Surrogate-model predictions

estimated r²SCAN predicts that W migration by the interstitial mechanism in SiC (space group F-43m) (3C, charge +2) has a migration barrier of 2.06 eV.